Estimates from a network trained on simulations for possibly hypothetical materials.

Crystal	Symmetry	Case	Functional	Remark	Result
non-crystalline yttrium silicon scandium oxynitride (Si/(Y+Si+Sc) = 0.39, Sc/(Y+Si+Sc) = 0.1, N/(N+O) = 0.27)	-	-	ML-r2SCAN	a learned potential made the glass	per-atom formation energy -2.9 eV per atom
Sb in the Rh matrix (T = 900 K)	-	-	ML-r2SCAN	-	ΔG_seg at grain boundaries -0.6 eV
largely disordered Pb3Ti on a HfO2 substrate, with 2 interfacial O atoms per nm²	-	-	ML-r2SCAN	a learned potential made the glass; this method failed a lab check	metal gate effective work function 4.0 eV
non-crystalline La0.64Sc0.27Lu0.09O1.5	-	-	ML-r2SCAN+rVV10	a learned potential made the glass	Young's modulus 91 GPa
Si0.78125Ge0.21875/Si0.15625Ge0.84375 heterojunction, coherently strained to (001)-oriented Si0.59Ge0.41	-	-	ML-HSE06 + SOC	this method failed a lab check	Ec(Si0.15625Ge0.84375) - Ec(Si0.78125Ge0.21875) 0.4 eV
AgIrS2	P21/m, #11	-	ML-r2SCAN	-	incompressibility 101 GPa
WC(10-10) (P-6m2)/BaHfN2(001) (P4/nmm) junction	-	-	ML-r2SCAN+rVV10	this method failed a lab check	interfacial work of separation 1.0 J/m2
dicesium uranium hexabromide	Fm-3m, #225	-	ML-HSE06	-	predicted electronic band gap 3.1 eV
FrH	Pm-3m	(210) surface	ML-r2SCAN	-	γ_surf 0.2 J/m2
C14H15YO2	P-1, #2	-	ML-r2SCAN+rVV10	-	hole effective mass 7 m₀
non-crystalline Hf0.51Ta0.25P0.24O2.25	-	-	ML-r2SCAN	a learned potential made the glass	εs 13
K2AsS	Cm, #8	-	ML-HSE06	-	ε_inf 3.8
EuPtGe3	I4mm, #107	-	ML-r2SCAN	-	G-modulus 39 GPa
ThCo	I41/amd, #141	Co–Th exchange defect, charge: 0	ML-r2SCAN	-	total energy change on exchanging the positions of two nearby atoms 4.5 eV
Ac(111) (Fm-3m)/Ge2Sb2Te5(0001) (P-3m1) junction	-	-	ML-r2SCAN+rVV10	this method failed a lab check	interfacial work of separation 1.7 J/m2
CaSn4	C2/c	-	ML-r2SCAN+rVV10	-	predicted electronic band gap 0.0 eV